Surrogate-model predictions

Si2N2O, interstitial C with charge -2, orthorhombic
functional: surrogate r2SCAN
migration energy: 2.12 eV

HfZrO4 [Pc], Ca on the Hf site next to a Sr atom occupying a Hf site, an ordered alloy
functional: ML-HSE06
remark: shallow levels aren't counted
-2/-4 level, VBM-referenced: 1.74 eV

wurtzite AlN, Mn_Al substitutional defect as a nearest neighbour of one Y atom in place of a host Al atom
functional: ML-HSE06
remark: shallow levels aren't counted
transition level for +2/+1 relative to the VBM: 0.66 eV

polar orthorhombic HfO2, Hf vacancy in the first coordination shell of Cu on the Hf sublattice
functional: surrogate HSE06
remark: shallow levels aren't counted
transition level for -3/-5 relative to the VBM: 2.33 eV

rutile GeO2, Sc_Ge-Li_i complex
functional: estimated HSE06
remark: shallow levels aren't counted
+1/0 level below the conduction band minimum: 3.52 eV

α-Al2O3, nearest-neighbor pair of a Nb atom occupying an Al site and a Fe_Al substitution
functional: ML-estimated HSE06
binding energy of the -3 complex: 0.41 eV

monoclinic ZrO2, complex of the Cu interstitial and substitutional Ag on the Zr site at nearest-neighbour separation
functional: ML-HSE06
binding energy of the pair in charge state 0: 1.79 eV

YOF, Pd interstitial [0], rhombohedral
functional: ML-predicted r2SCAN
migration barrier: 1.39 eV